Rough figures, taken from calculations and perturbed at random

{"compound": "polar orthorhombic HfO2", "system": "one Sr atom in place of a host Hf atom immediately neighbouring the C_O substitutional defect", "method": "approximate HSE06", "position of the -3/-4 level above the VBM [eV]": 4.4}